ML estimates for possibly hypothetical materials:

1. Y<sub>4</sub>B<sub>4</sub>Br<sub>5</sub> (space group C2/m, #12): ML-r2SCAN+rVV10 bulk modulus B 29 GPa
2. La<sub>5</sub>MgZn<sub>4</sub> (space group P4/mmm, #123): ML-r2SCAN meta-GGA bulk modulus B 43 GPa
3. Pd<sub>3</sub>B (space group Imm2, #44): ML-r2SCAN meta-GGA bulk modulus B 179 GPa
4. V4NbC2 (space group Cmcm): ML-r2SCAN meta-GGA bulk modulus B 247 GPa
5. SrY<sub>3</sub>Fe<sub>3</sub>Ru<sub>10</sub> (space group I4/mcm, #140): ML-r2SCAN meta-GGA bulk modulus B 149 GPa
6. La<sub>5</sub>Rh<sub>4</sub>Ir (space group P4/mmm, #123): ML-r2SCAN meta-GGA bulk modulus B 94 GPa
7. Hf<sub>8</sub>P<sub>3</sub>Se<sub>4</sub>S (space group R-3m, #166): ML-r2SCAN meta-GGA bulk modulus B 123 GPa
8. SrSn<sub>2</sub>F<sub>11</sub> (space group Cmmm, #65): ML-r2SCAN meta-GGA bulk modulus B 47 GPa
9. PtYIn (space group P4/nmm, #129): ML-r2SCAN meta-GGA bulk modulus B 101 GPa
10. ZrZnAuIn (space group F-43m, #216): ML-r2SCAN meta-GGA bulk modulus B 119 GPa
11. ThGe<sub>2</sub>Si<sub>2</sub> (space group I4/mmm, #139): ML-r2SCAN meta-GGA bulk modulus B 97 GPa
12. Sc<sub>2</sub>TeGa (space group R3m, #160): ML-r2SCAN meta-GGA bulk modulus B 67 GPa